# A fitted model's guesses for materials that may not exist (not simulated directly)

ML-r²SCAN with hybrid band edges predicts that the a-Si0.7Zr0.3O1.45N0.36–3C-SiC interface (remark: a learned potential made the glass; this method failed a lab check) has an electron barrier from 3C-SiC into Si0.7Zr0.3O1.45N0.36 of 2.58 eV.
ML-r²SCAN with hybrid band edges predicts that the a-Mg0.6La0.4O1.2–SiGe3 interface (remark: a learned potential made the glass; this method failed a lab check) has an electron barrier from SiGe3 into Mg0.6La0.4O1.2 of 2.43 eV.
ML-r²SCAN with hybrid band edges gives amorphous Tm0.9Nb0.1O1.6 on Si (remark: a learned potential made the glass; this method failed a lab check; 4f levels left out) an electron barrier from Si into Tm0.9Nb0.1O1.6 of 1.48 eV.
ML-r²SCAN with hybrid band edges predicts that the a-Sr0.8Nb0.2O1.3–1L-WS2 interface (remark: a learned potential made the glass; this method failed a lab check) has an electron barrier from WS2 into Sr0.8Nb0.2O1.3 of 3.02 eV.
ML-r²SCAN with hybrid band edges gives the a-Ge0.7Hf0.3O1.71N0.19–GaN interface (remark: a learned potential made the glass; this method failed a lab check) an electron barrier from GaN into Ge0.7Hf0.3O1.71N0.19 of 1.24 eV.
ML-r²SCAN with hybrid band edges predicts that the a-BeO–GaSb interface (remark: a learned potential made the glass; this method failed a lab check) has an electron barrier from GaSb into BeO of 3.73 eV.
ML-r²SCAN with hybrid band edges predicts that amorphous Zr0.9Ti0.1O2 on InAs (remark: a learned potential made the glass; this method failed a lab check) has an electron barrier from InAs into Zr0.9Ti0.1O2 of 2.70 eV.
ML-r²SCAN with hybrid band edges predicts that the a-Zn0.6Y0.4O0.73N0.31–4H-SiC interface (remark: a learned potential made the glass; this method failed a lab check) has an electron barrier from 4H-SiC into Zn0.6Y0.4O0.73N0.31 of -1.21 eV.
ML-r²SCAN with hybrid band edges gives the a-Si0.8Al0.2O1.9–Si interface (remark: a learned potential made the glass; this method failed a lab check) an electron barrier from Si into Si0.8Al0.2O1.9 of 2.83 eV.
ML-r²SCAN with hybrid band edges predicts that the a-P2Si2O9–GaP interface (remark: a learned potential made the glass; this method failed a lab check) has an electron barrier from GaP into P2Si2O9 of 3.54 eV.
ML-r²SCAN with hybrid band edges gives the a-Al0.6Hf0.4O1.4–GaN interface (remark: a learned potential made the glass; this method failed a lab check) an electron barrier from GaN into Al0.6Hf0.4O1.4 of 2.21 eV.
ML-r²SCAN with hybrid band edges predicts that the a-Hf0.6Si0.4O2–SiGe interface (remark: a learned potential made the glass; this method failed a lab check) has an electron barrier from SiGe into Hf0.6Si0.4O2 of 2.47 eV.